Output of a DFT surrogate for possibly hypothetical materials

cubic gallium monoarsenide (GaAs) [F$\bar{4}$3m, cubic], Au substituting for Ga, in the growth limit that most favours this defect by ML-r2SCAN with HSE06 band edges (remark: further charges may be stable) => formation energy for E$_{F}$ in the middle of the band gap 1.36 eV
rhombohedral ScSiTe$_{3}$ [R$\bar{3}$, rhombohedral], interstitial Co atom by an ML model of the study of a defect (r2SCAN+rVV10, against HSE06's band edges) (remark: further charges may be stable) => ΔE$_{f}$ of the defect at midgap under optimal growth conditions for its formation 1.24 eV
AgMg2InSe4 [Cm], Cu on Mg's site, in the growth that favours it most by ML-r2SCAN+rVV10 with HSE06 band edges (remark: further charges may be stable) => formation energy for E$_{F}$ in the middle of the band gap 0.31 eV
Ag2CuPS4 [I-4], interstitial Li by an ML model of the study of a defect (r2SCAN, against HSE06's band edges) (remark: further charges may be stable) => ΔE$_{f}$ of the defect at midgap under optimal growth conditions for its formation 1.38 eV
BaHf(BO3)2 [R-3c], interstitial Co, in the growth that favours it most by ML-r2SCAN with HSE06 band edges (remark: further charges may be stable) => formation energy for E$_{F}$ in the middle of the band gap 2.75 eV
CSi [C2/c], Si vacancy, in the growth that favours it most by ML-r2SCAN with HSE06 band edges (remark: further charges may be stable) => formation energy for E$_{F}$ in the middle of the band gap 5.97 eV
AlF3 [P4/nmm], O on F's site, in the growth that favours it most by ML-r2SCAN with HSE06 band edges (remark: further charges may be stable) => formation energy for E$_{F}$ in the middle of the band gap 1.45 eV
FeSi4As4 [P1], Fe on Si's site, in the growth that favours it most by ML-r2SCAN with HSE06 band edges (remark: further charges may be stable) => formation energy for E$_{F}$ in the middle of the band gap 2.22 eV
monoclinic Sn$_{2}$Zr$_{3}$Se$_{8}$ [C2/m, monoclinic], As substituting for Se, in the growth limit that most favours this defect by ML-r2SCAN+rVV10 with HSE06 band edges (remark: further charges may be stable) => formation energy for E$_{F}$ in the middle of the band gap 0.72 eV
tetragonal hafnium(IV) oxide (HfO$_{2}$) [P4$_{2}$/nmc, tetragonal], N substituting for O, in the growth limit that most favours this defect by ML-r2SCAN with HSE06 band edges (remark: further charges may be stable) => formation energy for E$_{F}$ in the middle of the band gap 1.02 eV
Al5O6(AsO4) [P2/m], Cd on Al's site by an ML model of the study of a defect (r2SCAN, against HSE06's band edges, with one trapped carrier's self-interaction removed) (remark: further charges may be stable) => ΔE$_{f}$ of the defect at midgap under optimal growth conditions for its formation 1.59 eV
rhombohedral Al$_{7}$InS$_{12}$ [R$\bar{3}$, rhombohedral], Ca substituting for In by an ML model of the study of a defect (r2SCAN, against HSE06's band edges) (remark: further charges may be stable) => ΔE$_{f}$ of the defect at midgap under optimal growth conditions for its formation 0.78 eV
AgCuAl2Te4 (silver copper aluminum telluride) [No. 121], aluminum-site platinum (Pt_Al), growth conditions giving the lowest defect formation energy by ML-r2SCAN+rVV10 with HSE06 band edges (remark: further charges may be stable) => formation energy for E$_{F}$ in the middle of the band gap 1.76 eV
trigonal Pb$_{2}$TlUNaS$_{6}$ [P3$_{1}$, trigonal], Pb-on-S antisite, in the growth limit that most favours this defect by ML-r2SCAN+rVV10 with HSE06 band edges (remark: further charges may be stable) => formation energy for E$_{F}$ in the middle of the band gap 2.20 eV
orthorhombic AlB$_{2}$P$_{3}$ [Imm2, orthorhombic], B self-interstitial, in the growth limit that most favours this defect by ML-r2SCAN+rVV10 with HSE06 band edges (remark: further charges may be stable) => formation energy for E$_{F}$ in the middle of the band gap 4.47 eV
cubic scandium(III) fluoride, interstitial H atom, in the growth limit that most favours this defect by ML-r2SCAN with HSE06 band edges (remark: further charges may be stable) => formation energy for E$_{F}$ in the middle of the band gap 1.01 eV
rhombohedral aluminum(III) oxide (Al$_{2}$O$_{3}$) [R$\bar{3}$c, rhombohedral], S substituting for O, in the growth limit that most favours this defect by ML-r2SCAN with HSE06 band edges (remark: further charges may be stable) => formation energy for E$_{F}$ in the middle of the band gap 3.59 eV
orthorhombic MoBi$_{2}$O$_{6}$ [Aea2, orthorhombic], interstitial S atom by an ML model of the study of a defect (r2SCAN, against HSE06's band edges) (remark: further charges may be stable) => ΔE$_{f}$ of the defect at midgap under optimal growth conditions for its formation 0.68 eV
orthorhombic PdCaP$_{2}$O$_{7}$ [Imma, orthorhombic], Sr substituting for Ca, in the growth limit that most favours this defect by ML-r2SCAN with HSE06 band edges (remark: further charges may be stable) => formation energy for E$_{F}$ in the middle of the band gap 0.11 eV
V2O5 [C2/m], Nb on V's site by an ML model of the study of a defect (r2SCAN+rVV10, against HSE06's band edges) (remark: further charges may be stable) => ΔE$_{f}$ of the defect at midgap under optimal growth conditions for its formation 1.03 eV
orthorhombic NbBi$_{3}$O$_{7}$ [C222$_{1}$, orthorhombic], Nb self-interstitial, in the growth limit that most favours this defect by ML-r2SCAN with HSE06 band edges (remark: further charges may be stable) => formation energy for E$_{F}$ in the middle of the band gap 1.81 eV
monoclinic diniobium pentoxide (Nb$_{2}$O$_{5}$) [C2/c, monoclinic], O vacancy, in the growth limit that most favours this defect by ML-r2SCAN with HSE06 band edges (remark: further charges may be stable) => formation energy for E$_{F}$ in the middle of the band gap -1.21 eV
cubic SiN$_{2}$ [Pa$\bar{3}$, cubic], Co substituting for Si by an ML model of the study of a defect (r2SCAN, against HSE06's band edges) (remark: further charges may be stable) => ΔE$_{f}$ of the defect at midgap under optimal growth conditions for its formation 0.11 eV
hexagonal Ta$_{6}$Sr$_{3}$Si$_{4}$O$_{26}$ [P$\bar{6}$2m, hexagonal], Ce substituting for Sr, in the growth limit that most favours this defect by ML-r2SCAN with HSE06 band edges (remark: further charges may be stable) => formation energy for E$_{F}$ in the middle of the band gap -1.29 eV
monoclinic lutetium(III) phosphate (LuPO$_{4}$) [P2/c, monoclinic], Lu-on-P antisite, in the growth limit that most favours this defect by ML-r2SCAN with HSE06 band edges (remark: further charges may be stable) => formation energy for E$_{F}$ in the middle of the band gap 2.33 eV
tetragonal palladium monoselenide (PdSe) [P4$_{2}$/mbc, tetragonal], P substituting for Se, in the growth limit that most favours this defect by ML-r2SCAN with HSE06 band edges (remark: further charges may be stable) => formation energy for E$_{F}$ in the middle of the band gap 0.95 eV
GaNbO4 [P2/c], Ga on Nb's site, in the growth that favours it most by ML-r2SCAN with HSE06 band edges (remark: further charges may be stable) => formation energy for E$_{F}$ in the middle of the band gap 1.25 eV
rhombohedral beryllium monoxide (BeO) [R3m, rhombohedral], Cl substituting for O, in the growth limit that most favours this defect by ML-r2SCAN with HSE06 band edges (remark: further charges may be stable) => formation energy for E$_{F}$ in the middle of the band gap 2.79 eV
rhombohedral Zn$_{2}$GeO$_{3}$ [R3c, rhombohedral], N substituting for O, in the growth limit that most favours this defect by ML-r2SCAN with HSE06 band edges (remark: further charges may be stable) => formation energy for E$_{F}$ in the middle of the band gap 1.99 eV
monoclinic YBiSe$_{3}$ [P2$_{1}$/m, monoclinic], Ta substituting for Bi by an ML model of the study of a defect (r2SCAN+rVV10, against HSE06's band edges) (remark: further charges may be stable) => ΔE$_{f}$ of the defect at midgap under optimal growth conditions for its formation 0.95 eV
defect chalcopyrite zinc aluminum telluride, In substituting for Zn, in the growth limit that most favours this defect by ML-r2SCAN+rVV10 with HSE06 band edges (remark: further charges may be stable) => formation energy for E$_{F}$ in the middle of the band gap 0.35 eV
monoclinic La$_{5}$O$_{2}$NSe$_{4}$ [C2/m, monoclinic], N vacancy, in the growth limit that most favours this defect by ML-r2SCAN with HSE06 band edges (remark: further charges may be stable) => formation energy for E$_{F}$ in the middle of the band gap -0.43 eV